Neural-network predictions (not first-principles results)

ML-r2SCAN predicts that MgSi₄Sn₃ (Immm, #71) has an estimated electronic band gap Eg with SOC included of 0.00 eV. ML-HSE06 gives SnN3 (C2/c) an average volume per atom of 15.5 Å^3/atom.